Estimates, from a fitted model

For each compound: ML-estimated thermal conductivity κ [W/mK]; ML-estimated Young's modulus [gigapascals]; ML-estimated formation enthalpy [eV per atom]
ZnSe3Pd2 = 2.48 63 -0.49
SnLiS = 16.9 43 -0.84
In<sub>6</sub>Sr<sub>3</sub>Rb<sub>2</sub>Se<sub>13</sub> = 0.69 38 -1.21
AgCsSe = 0.59 27 -0.83
LiY<sub>0.94</sub>Lu<sub>0.06</sub>F<sub>4</sub> = 5.2 90 -4.06
Mn0.5Si0.5Al3 = 15.6 160 -0.16
Yb0.99Sm0.01Cu1.67 = 35.7 63 -0.21
NaY(MoO4)2 = 2.98 90 -2.53
WTa<sub>3</sub>S<sub>6</sub> = 4.47 170 -1.12
Te<sub>0.79</sub>MoSe<sub>1.21</sub> = 16.3 77 -0.58
CuTlO<sub>2</sub> = 3.32 55 -0.76
CuCo<sub>0.09</sub>Ge<sub>1.91</sub>S<sub>4</sub> (Fd-3m) = 1.67 80 -0.43
Ta<sub>4</sub>GeTe<sub>4</sub> = 1.55 63 -0.38
TiS1.2Se0.8 = 4.07 61 -1.37
Li<sub>0.95</sub>Ag<sub>0.05</sub>InSe<sub>2</sub> = 3.22 39 -0.95
MgK<sub>4</sub>As<sub>2</sub> = 1.25 19 -0.57
P<sub>2</sub>PbBr<sub>2</sub>N<sub>2</sub>Cl<sub>4</sub> = 0.76 21 -0.71
Be<sub>0.3</sub>Mn<sub>0.7</sub>Te = 3.08 46 -0.50
BaZrGeGa<sub>2</sub>S<sub>8</sub> = 0.78 56 -1.30
Pd<sub>12</sub>Be<sub>2</sub>As<sub>7</sub> = 9.4 80 -0.45
Yb<sub>3</sub>La<sub>5</sub>Se<sub>12</sub> = 0.92 78 -2.15
HfDyNaO<sub>4</sub> = 2.41 160 -3.45
SiSb<sub>2</sub> = 13.5 69 -0.01
Mg3Fe2Te12Se3 = 0.77 45 -0.39